formula  symmetry  method  predicted band gap [eV]
Fe2TiS4  P-3m1, trigonal  ML-DFT-r2SCAN  0.00
Y2SiTe  P4/mmm  ML-r2SCAN+rVV10  0.00
CeYThSi7  R-3m, rhombohedral  ML-DFT-r2SCAN  0.00
Sn5C  P2/m  ML-DFT-r2SCAN  0.00
Mg8CoCu8Pb7  Fmm2, orthorhombic  ML-DFT-r2SCAN  0.00
NaBeAs  P4/nmm, tetragonal  ML-r2SCAN+rVV10  1.72
Y6FeP3Pt7  Pnma, orthorhombic  ML-DFT-r2SCAN  0.00
Al2RhGa5  P-1, triclinic  ML-DFT-r2SCAN  0.00